Compound; Space group; Case; Functional; Remark; Result
LaAlO3–CaTiO3 heterointerface (substrate: BiAl0.75Sc0.25O3(001)); -; -; an ML model of a dielectric-dependent hybrid + SOC; this method failed a lab check; VBO (first layer relative to the second layer) 0.0 eV
Li2CaSiO4; I-42m; -; ML-r2SCAN; -; static k value 9
a-(ZnO)0.43(WO3)0.25(SiO2)0.22(GeO2)0.1; -; -; ML-r2SCAN+rVV10; a learned potential made the glass; formation energy E_f -2.2 eV per atom
orthorhombic calcium copper bromide (CaCuBr4); Cmcm, No. 63; -; ML-r2SCAN; -; rigidity modulus 7 GPa
tetragonal MgGeSb2; I-42d, No. 122; at 300 K; ML-r2SCAN+rVV10; -; lattice thermal conductivity κ_pure of isotopically pure material 8 W m-1 K-1
a-Al0.75Ti0.25O0.829N0.53; -; -; ML-r2SCAN+rVV10; a learned potential made the glass; tensile modulus 176 GPa
orthorhombic potassium manganese tin fluoride (KMnSnF7); Pmna, No. 53; -; ML-PBE0; -; static k value 7
a-(SiO2)0.655(B2O3)0.212(CaO)0.133; -; -; ML-r2SCAN; a learned potential made the glass; DC dielectric constant 4.7
amorphous Si48Al36Sr16 oxide; -; -; ML-r2SCAN; a learned potential made the glass; predicted band gap including tail states 4.4 eV
a-Si0.82Zr0.18O0.211N1.193; -; -; ML-r2SCAN with HSE06's shift; "a learned potential made the glass; this method failed a lab check"; predicted Tauc-plot optical bandgap 3.5 eV
orthorhombic magnesium tellurite molybdate; P2_12_12, No. 18; Tm_Te; ML-r2SCAN+rVV10 with HSE06 band edges; "further charges may be stable; 4f levels left out"; transition level ε(0/−1) measured from the VBM 1.5 eV
Ta(110)/SrF2(111) (fluorite type) stack; -; -; ML-r2SCAN+rVV10 with HSE06 band edges; -; n-type barrier height 2.5 eV